Approximate values from a learned model for known or invented materials (not calculations)

When the junction between MgS0.75Se0.125Te0.125 and Al0.0625Ga0.9375P0.9375Sb0.0625, coherently strained to (001)-oriented GaAs is calculated with ML-HSE06 with spin–orbit coupling (remark: this method failed a lab check), the electron barrier from the first layer into the second is -0.38 eV.
When the junction between MgS1−xTex (x = 0.0625) and AlP, coherently strained to (001)-oriented GaAs is calculated with ML-HSE06 with spin–orbit coupling (remark: this method failed a lab check), the electron barrier from the first layer into the second is -0.64 eV.
We ran ML-HSE06 with spin–orbit coupling on the junction between Zn0.25Mg0.75S0.5625Se0.4375 and InxGa1−xP (x = 0.1875), coherently strained to (110)-oriented AlAs0.0625P0.9375 (remark: this method failed a lab check) and found that its electron barrier from the first layer into the second is 0.02 eV.
We ran ML-HSE06 with spin–orbit coupling on In0.8125Al0.1875As/GaAs0.8125Sb0.1875 on GaP0.5625Sb0.4375(001) (remark: this method failed a lab check) and found that its electron barrier from the first layer into the second is 0.25 eV.
We ran ML-HSE06 with spin–orbit coupling on Hg0.125Cd0.875S0.9375Se0.0625/In0.0625Al0.9375As on InP(001) (remark: this method failed a lab check) and found that its electron barrier from the first layer into the second is 0.89 eV.
When the junction between In0.1875Al0.125Ga0.6875As and InxGa1−xP (x = 0.25), coherently strained to (001)-oriented GaAs0.75P0.25 is calculated with ML-HSE06 with spin–orbit coupling (remark: this method failed a lab check), the electron barrier from the first layer into the second is 0.31 eV.
When In0.25Al0.75Sb/Al0.375Ga0.625Sb on In0.25Al0.75Sb(001) is calculated with ML-HSE06 with spin–orbit coupling (remark: this method failed a lab check), the electron barrier from the first layer into the second is -0.41 eV.
When the junction between Al0.25Ga0.75As0.6875P0.3125 and Al0.8125Ga0.1875As0.875P0.125, coherently strained to (001)-oriented GaAs0.75P0.25 is calculated with ML-HSE06 with spin–orbit coupling (remark: this method failed a lab check), the electron barrier from the first layer into the second is -0.25 eV.